Estimated by a model fitted to DFT

With estimated r2SCAN+rVV10, we obtain for CdCN$_{2}$ (01$\bar{1}$2) grown on PbClF (001) a work of separation of 0.34 J/m².